All results below come from a machine-learned surrogate that estimates what the named method would give; none is a calculation or measurement. Some random noise has been added.

Entry for a single P atom replacing Si at the plane of contact between Ni2In3 and Si(001) (remark: an idealized interface): surrogate r2SCAN interface segregation energy (lowest-energy interface site minus semiconductor bulk site) = about -0.9 eV.
Density functional theory with surrogate r2SCAN puts the interfacial segregation energy (energy at the preferred interface site, taking the semiconductor interior as zero) for the Pt interstitial where PdGa (relaxed from COD 8103055) meets Si(111) (remark: an idealized interface) at about -1.7 eV.
For reference, the surrogate r2SCAN dopant segregation energy for Ag at an interstitial site at the interface of SiGe(110) with an overlayer of Zr2Si (remark: an idealized interface) is about -1.9 eV.
The surrogate r2SCAN prediction for the energy of segregation (dopant at the optimal interface site minus dopant in the semiconductor) of substitutional C on the Si site at the Si(001) face beneath a layer of amorphous In0.8Nb0.2O1.7 (remark: an idealized interface; a learned potential made the glass) is -0.98 eV.
For the interfacial dopant segregation energy of an extra Zn atom between lattice sites at the GdSi2/Ge(111) interface (remark: an idealized interface), surrogate r2SCAN yields about -2.5 eV.
